# Approximate values from a learned model for known or invented materials (not simulated directly)

With ML-r²SCAN, we obtain for a dilute Ca solute in W (space group Pm-3n) an impurity solution energy relative to its pure element of 4.30 eV.

With ML-r²SCAN, we obtain for MgCdTe2 (space group P-4m2) a mean κ_lat at 300 K with no phonon–isotope scattering (r2SCAN phonon BTE) of 6.0 W/mK.

With ML-r²SCAN, we obtain for YPdAl (space group I4mm) a plasma energy ħω_p of 4.36 eV.

With ML-r²SCAN+rVV10, we obtain for Ge34H42Cl2N2 (space group P-1) a predicted band gap Eg of 1.41 eV.

Calculations on an Os(0001) contact to single-layer SnS2 with ML-r²SCAN+rVV10 with HSE06 band edges (remark: this method failed a lab check) yield an electron Schottky barrier of 0.76 eV.

Calculations on an AuAl2(111) contact to single-layer BiOI with ML-r²SCAN+rVV10 with HSE06 band edges (remark: this method failed a lab check) yield an electron Schottky barrier of -0.55 eV.

With ML-r²SCAN with HSE06 band edges, we obtain for Cr3Ga/Si(001), with F segregated at the interface (remark: this method failed a lab check) an electron Schottky barrier of 0.55 eV.

Calculations on the Cu(110) (Fm-3m)/SrCu2O2(100) (I41/amd) interface with ML-r²SCAN+rVV10 with HSE06 band edges (remark: this method failed a lab check) yield an electron Schottky barrier of 1.52 eV.

Calculations on a-S24Ge15Si24Se37 with ML-r²SCAN+D3 (remark: a learned potential made the glass) yield a formation energy per atom of -0.34 eV atom⁻¹.

With ML-r²SCAN+rVV10, we obtain for CuGaS2(101) (I-42d) with a BeO(10-10) (P63mc) overlayer (remark: this method failed a lab check) a work of separation of 0.51 J/m^2.

With ML-r²SCAN+rVV10, we obtain for Na(110) on TaSi2(10−11) (C40 structure) (remark: this method failed a lab check) a work of separation of 1.31 J/m^2.

Calculations on LaBeZnTe3As (space group Pnma) with ML-r²SCAN yield a CBM effective mass of 0.53 m_e.

With ML-r²SCAN, we obtain for LaSc2Au3 (space group P4/mmm) a plasma energy ħω_p of 4.78 eV.

Calculations on ZrNi2Ga/Si(001) with ML-r²SCAN yield a specific interfacial energy of 0.14 J/m^2.

Calculations on a Ta2Se contact to single-layer Bi2Te3 with ML-r²SCAN+rVV10 yield an unrelaxed separation energy per unit area of 0.30 J/m^2.

Calculations on SrTiN2 (001) (space group P4/nmm) with ML-GGA-PBEsol yield an ionization potential of 2.56 eV.